These calculated values have been blurred a little, so none is exact

Diffusion of nitrogen-site fluorine via nitrogen vacancies in Ga1 N1 (space group P6_3mc) (wurtzite, 3+ charge state) was studied in approximate DFT-r2SCAN (remark: The guest and the vacancy have formal charges of one sign, so they may repel, and be kept together only by the definition), where its migration energy in the (0 0 1) plane equals 3.7 eV.

Within approximate DFT-HSE06, a C_O-C_O pair in ordered Hf0.5Zr0.5O2 (space group Pc) (ordered alloy phase) (remark: the host may rearrange around C_O–C_O(+6); C_O–C_O(+6) may not be converged; a level of C_O–C_O may be missing) is found to have an E(+4/+6) - E_VBM of 1.72 eV.

A v_Al-N_O pair in theta-Al2O3 was studied in approximate DFT-HSE06 (remark: N_O–v_Al can rearrange into a lower defect), where its binding energy (N_O^+1 + v_Al^0 ⇌ (N_O–v_Al)^+1, energy released on pairing) equals 4.48 eV.

Mn_i migration in N2 O1 Si2 (space group Cmc2_1) (orthorhombic, neutral charge state, unpaired electrons: 3) was studied in approximate DFT-r2SCAN (remark: In HSE06 the form with 5 unpaired electrons is 0.12 eV lower, and its own barrier is 0.47 eV), where its migration energy along [0 0 1] equals 0.43 eV.